| crystal | symmetry | method | result |
|---|---|---|---|
| P63/mmc Ho(10-10) on Fm-3m KBr(110) | - | ML-r2SCAN+rVV10 | shortest interfacial contact distance 3.0 angstrom |
| tetragonal Be10CdHg2Te11 | I-42m | ML-r2SCAN+rVV10 | vibrational Helmholtz energy A_vib at 50 K 44 meV/atom |
| monoclinic K2Na4Tl6Cd3F18 | C2/m | ML-r²SCAN | below-gap reflectance 0.067 |
| Ca3Pt5Y6 | Pmmn | ML-r²SCAN | mean atomic volume 25 Å³/atom |